Properties predicted by machine learning (not first-principles results).

Calculations on amorphous Ta67Se17Te16 with ML-r2SCAN with HSE06's shift (remark: a learned potential made the glass; this method failed a lab check) yield a predicted Tauc gap of 2.35 eV.

With ML-r2SCAN meta-GGA, we obtain for glassy Ta$_{0.31}$B$_{0.3}$Mg$_{0.26}$La$_{0.13}$O$_{1.68}$ (remark: a learned potential made the glass) a DC dielectric constant of 13.2.

Calculations on Ag2HgSnSeS3(102) in P-421m with ML-r2SCAN meta-GGA yield a *CO adsorption energy ΔE from r2SCAN of -0.45 eV.

With ML-r2SCAN+U and HSE06, we obtain for Ni$_2$VO$_3$(AsO$_4$) in Cm an electronic contribution to the dielectric constant of 4.11.

Calculations on LiY$_6$Al$_3$S$_{14}$ in P3 with ML-r2SCAN meta-GGA yield a shear modulus of 33.5 GPa.

With ML-r2SCAN meta-GGA, we obtain for Sc$_8$InGa$_7$Ni$_4$(111) in Amm2 a meta-GGA (r2SCAN) adsorption energy for *F of -2.66 eV.

With ML-r2SCAN meta-GGA, we obtain for Cs$_2$AgF$_6$ in I4/mmm a formation energy of -2.05 eV per atom.

With ML-r2SCAN+rVV10, we obtain for C$_4$H$_8$BNaO$_4$(010) in C2/c an ionization energy of 5.91 eV.